FeCl2 (2L) by ML-r2SCAN+rVV10 (remark: this method failed a lab check) => work of adhesion 0.207 J m⁻²